Estimates for ideal, clean interfaces

Crystal  Method  Ideal work of separation [J/m2]
tetragonal yttrium disilicide (001)/thorium monophosphide (100)  ML-estimated r2SCAN+rVV10  1.53